Approximate values from a learned model for known or invented materials (not calculations):

Within ML-r2SCAN+rVV10 with HSE06 band edges, Pt$_{6}$Si$_{5}$(001) deposited on LiCl(100) (remark: this method failed a lab check) is found to have an n-type SBH of 4.01 eV.
Pt(111) deposited on CaMnO$_{3}$(100) was studied in ML-r2SCAN+rVV10 with HSE06 band edges (remark: this method failed a lab check), where its n-type SBH equals 0.11 eV.
CoSn$_{2}$(100) deposited on ScAlN$_{2}$(100) [wurtzite (11-20)] was studied in ML-r2SCAN+rVV10 with HSE06 band edges (remark: this method failed a lab check), where its n-type SBH equals 2.09 eV.
CoPt(100) deposited on AlSb(110) was studied in ML-r2SCAN+rVV10 with HSE06 band edges (remark: this method failed a lab check), where its n-type SBH equals 1.00 eV.
Within ML-r2SCAN+rVV10 with HSE06 band edges, Cr$_{5}$B$_{3}$(112) deposited on Fe$_{2}$O$_{3}$(0001) (remark: this method failed a lab check) is found to have an n-type SBH of 0.98 eV.
P63/mmc Ho(10-10) on P212121 BaSiO3(001) was studied in ML-r2SCAN+rVV10 with HSE06 band edges (remark: this method failed a lab check; 4f levels left out), where its n-type SBH equals 0.79 eV.
Within ML-r2SCAN+rVV10 with HSE06 band edges, HfB$_{2}$(10$\bar{1}$1) deposited on Cu$_{2}$HgSiS$_{4}$(110) (remark: this method failed a lab check) is found to have an n-type SBH of 0.58 eV.
Within ML-r2SCAN+rVV10 with HSE06 band edges, Pd$_{4}$S(110) deposited on InSb(110) (remark: this method failed a lab check) is found to have an n-type SBH of -0.09 eV.
Within ML-r2SCAN+rVV10 with HSE06 band edges, Hf(0001) deposited on CrN(100) (remark: this method failed a lab check) is found to have an n-type SBH of 0.37 eV.
Within ML-r2SCAN+rVV10 with HSE06 band edges, Zn(0001) deposited on YCuO$_{2}$(10$\bar{1}$0) (remark: this method failed a lab check) is found to have an n-type SBH of 1.63 eV.
I4/mmm Pt2Si(100) on Fm-3m PbS(100) was studied in ML-r2SCAN+rVV10 with HSE06 band edges (remark: this method failed a lab check), where its n-type SBH equals 0.04 eV.
Within ML-r2SCAN+rVV10 with HSE06 band edges, MnAs(10$\bar{1}$0) deposited on Ge$_{2}$As$_{2}$Te$_{5}$(0001) (remark: this method failed a lab check) is found to have an n-type SBH of 0.14 eV.
Ti$_{2}$AlN(0001) deposited on ZnSe(110) was studied in ML-r2SCAN+rVV10 with HSE06 band edges (remark: this method failed a lab check), where its n-type SBH equals 0.14 eV.
Within ML-r2SCAN+rVV10 with HSE06 band edges, NbSi$_{2}$(0001) deposited on CdUO$_{4}$(010) (remark: this method failed a lab check) is found to have an n-type SBH of 0.68 eV.
Within ML-r2SCAN+rVV10 with HSE06 band edges, Y$_{2}$C(0001) deposited on Sb$_{2}$Te$_{2}$Se(0001) (remark: this method failed a lab check) is found to have an n-type SBH of -0.40 eV.
NbIr$_{3}$(110) deposited on GaAs(100) was studied in ML-r2SCAN+rVV10 with HSE06 band edges (remark: this method failed a lab check), where its n-type SBH equals 0.98 eV.